* Ga₄₈Zr₁₉Si₂₄Se₉ glass (at.%): ML-r2SCAN with HSE06's shift (remark: a learned potential made the glass; this method failed a lab check) predicted Tauc bandgap E_g 1.81 eV